## AlHSnSr (space group Cmcm)
ML-r2SCAN with spin–orbit coupling results
conduction-band spin-splitting coefficient α: 0.0001 eV Å

## SeTe2Y2 (space group Immm)
ML-r2SCAN with spin–orbit coupling results
conduction-band spin-splitting coefficient α: 0.0000 eV Å

## Er4O2SSe3 (space group Pnma)
ML-r2SCAN with spin–orbit coupling results
conduction-band spin-splitting coefficient α: 0.0000 eV Å

## Ca10Mg5WMo4O30 (space group P-1)
ML-r2SCAN with spin–orbit coupling results
conduction-band spin-splitting coefficient α: 0.0000 eV Å

## Cs2CuI3 (space group C2/c)
ML-r2SCAN with spin–orbit coupling results
conduction-band spin-splitting coefficient α: 0.0000 eV Å

## CaF6Zr (space group Imm2)
ML-r2SCAN with spin–orbit coupling results
conduction-band spin-splitting coefficient α: 0.0876 eV Å

## BiH4SY (space group R-3m)
ML-r2SCAN with spin–orbit coupling results
conduction-band spin-splitting coefficient α: 0.0000 eV Å

## Au2NiO4 (space group I41/a)
ML-r2SCAN with spin–orbit coupling results
conduction-band spin-splitting coefficient α: 0.0001 eV Å

## YAcO2Te (space group I4mm)
ML-r2SCAN with spin–orbit coupling results
conduction-band spin-splitting coefficient α: 0.1575 eV Å

## LiNa3Te6Ti2 (space group R3m)
ML-r2SCAN with spin–orbit coupling results
conduction-band spin-splitting coefficient α: 0.1530 eV Å

## Nb10H36C20Br3N3O6 (space group P-1)
ML-r2SCAN with spin–orbit coupling results
conduction-band spin-splitting coefficient α: 0.0000 eV Å

## C9H15NO2 (space group P1)
ML-r2SCAN with spin–orbit coupling results
conduction-band spin-splitting coefficient α: 0.0081 eV Å

## O4PZr (space group Cm)
ML-r2SCAN with spin–orbit coupling results
conduction-band spin-splitting coefficient α: 0.0808 eV Å

## CdF9Rb3Zn2 (space group P-3m1)
ML-r2SCAN with spin–orbit coupling results
conduction-band spin-splitting coefficient α: 0.0000 eV Å

## Ba2KO10V3 (space group P4/mmm)
ML-r2SCAN with spin–orbit coupling results
conduction-band spin-splitting coefficient α: 0.0000 eV Å

## Ca2N4ScTa (space group P2/m)
ML-r2SCAN with spin–orbit coupling results
conduction-band spin-splitting coefficient α: 0.0000 eV Å